ML-r²SCAN+U and HSE06 gives AgMnVO4 (R-3) an electronic permittivity of 4.50.
ML-r2SCAN predicts that La4Al2GaCo2Ir (Cm) has a bulk modulus of 61 GPa.
an ML model of a dielectric-dependent hybrid with spin–orbit coupling predicts that the interface of β-AlIn0.25Ga0.75O3 with β-AlIn0.5Ga0.5O3, strained to β-AlGaO3 (001) (remark: this method failed a lab check) has an electron barrier from the first layer into the second of -0.49 eV.
ML-r²SCAN with hybrid band edges predicts that 4H-SiC covered by a-HfO1.71N0.19 (remark: a learned potential made the glass; this method failed a lab check) has an electron barrier of 0.63 eV.
ML-r²SCAN+rVV10 gives a-HfO2-Al2O3-La2O3-TiO2 (molar ratio 50.3:13.2:12.6:23.9) (remark: a learned potential made the glass) a formation energy of -3.58 eV/atom.
ML-r²SCAN+rVV10 predicts that NaCl-type HoS(100)/orthorhombic Sr2SnS4(010) (remark: this method failed a lab check) has a work of separation of 1.02 J/m².
ML-r²SCAN+U+rVV10 predicts that Al2IrI5 (Cm) has a formation energy of -0.57 eV per atom.
ML-r2SCAN predicts that Lu5YN6 (C2/m) has a mean lattice thermal conductivity with one isotope of each element at 300 K by the Boltzmann equation in r2SCAN of 12.2 W/(m K).
ML-r²SCAN with HSE06 band edges gives the F_i defect in Ca5Ga2As6 (Pbam) (in the growth that favours it most) (remark: further charges may be stable) a formation energy with Fermi level in mid gap of 1.17 eV.
ML-r²SCAN+rVV10 predicts that Bi(0001) on top of NaCl(001) (remark: this method failed a lab check) has a work of separation of 0.21 J/m².
ML-HSE06 predicts that Ca4V2O9 (P21/c) has an electronic permittivity of 3.38.
ML-r²SCAN+rVV10 with HSE06 band edges gives the tetragonal CsAuCl3(100)/tetragonal Ga2AsP(100) [zincblende (110)] interface a valence offset (film less substrate) of -0.71 eV.